| formula | method | remark | p-type SBH [eV] |
|---|---|---|---|
| Au2Ga/CdSe(10-10) Schottky contact | ML-r2SCAN with HSE06 band edges | this method failed a lab check | 1.32 |